Surrogate-model predictions

ML-predicted DFT-HSE06 run on h-BN [No. 194], F–Sn complex (FN–SnB) (remark: shallow levels aren't counted) finished: trap depth Ec − Et (-/2-) = 0.11 eV
estimated DFT-HSE06 run on 2H-AlN, Ca–Cl complex (CaAl–ClN) (remark: shallow levels aren't counted) finished: trap depth Ec − Et (2+/+) = 5.39 eV
ML-DFT-HSE06 run on alpha-quartz SiO2 [No. 154], F–Li complex (F_{O}–Li_{i}) (remark: shallow levels aren't counted) finished: trap depth Ec − Et (0/2-) = 0.12 eV
ML-estimated DFT-HSE06 run on polar orthorhombic HfO2 [No. 29], Li–Na complex (Li_{i}–Na_{i}) (remark: shallow levels aren't counted) finished: trap depth Ec − Et (2+/0) = 0.84 eV
ML-estimated DFT-HSE06 run on ZrSiO4 [I41/amd], Be on Zr's site next to P on Si's site (remark: shallow levels aren't counted) finished: trap depth Ec − Et (2+/+) = 6.15 eV